ML-HSE06 on a learned potential's paths predicts that C migration by the vacancy mechanism in C13H19N3O2 (space group P21) (charge: 2, path: the easiest) has a migration energy of 0.94 eV.
ML-HSE06 gives a boron-on-beryllium antisite defect in CuBe2BS4 (space group Pmn2_1) (remark: further charges may be stable) a (0/-) defect level above the top of the valence band of 2.82 eV.
ML-r2SCAN gives H solute in Au at 850 K a segregation free energy at grain boundaries (ΔF_seg) of -0.12 eV.
an ML model of a learned potential gives a-Ge30As19Se51 (at.%) a ρ_mass of 4.36 g/cm^3.
ML-r2SCAN gives CdHgSi2N4 (space group I-4) a r2SCAN-calculated ε_inf of 6.18.
ML-r2SCAN predicts that MoO(GeO4) (space group P31m) (remark: without LO-TO splitting) has a highest-frequency Γ mode without LO–TO splitting of 1003 cm⁻¹.
ML-r2SCAN+rVV10 with HSE06 band edges predicts that hexagonal CdS(0001)A with a rhombohedral RbErS2(10-14) overlayer (remark: 4f levels left out) has a VBO (RbErS2 − CdS) of 0.02 eV.
an ML model of a dielectric-dependent hybrid + spin-orbit coupling gives β-Ga1.75Al0.25O3/β-Al0.25In0.5Ga1.25O3 on β-Al0.5Ga1.5O3(010) (remark: this method failed a lab check) a CBO (β-Al0.25In0.5Ga1.25O3 − β-Al0.25Ga1.75O3) of -0.62 eV.